Estimates, from a fitted model

The ML-estimated fundamental gap of ytterbium chromium bromide (Yb$_4$Cr$_2$Br$_3$) is close to 0.90 eV. The ML-estimated fundamental gap of indium gallium arsenide (In$_{0.84}$Ga$_{0.16}$As) is close to 0.39 eV. The ML-estimated fundamental gap of tin iodide (SnI) (P-1) is close to 1.11 eV. The ML-estimated fundamental gap of yttrium thallium nickel sulfide (Y$_4$Tl$_2$NiS$_{10}$) is close to 0.89 eV. The ML-estimated fundamental gap of LaBiFe$_{1.98}$Sc$_{0.02}$O$_6$ is close to 1.67 eV. The ML-estimated fundamental gap of zinc cobalt sulfide (Zn$_3$Co$_4$S$_{13}$) is close to 1.27 eV. The ML-estimated fundamental gap of Sr1.98Ba0.02ZnO2Cl2 is close to 4.06 eV. The ML-estimated fundamental gap of LiBr$_{0.96}$F$_{0.04}$ is close to 7.72 eV. The ML-estimated fundamental gap of lithium gallium tin selenide (Li$_2$Ga$_2$SnSe$_6$) is close to 1.91 eV. The ML-estimated fundamental gap of Na$_{0.01}$Li$_{0.99}$Ta$_3$Bi$_4$O$_{12}$ is close to 3.74 eV. The ML-estimated fundamental gap of I-42m AgCu$_2$As$_{0.06}$Sb$_{0.94}$Se$_4$ is close to 0.76 eV. The ML-estimated fundamental gap of I-42m Al0.1Ga3.9AsSb3 is close to 1.19 eV.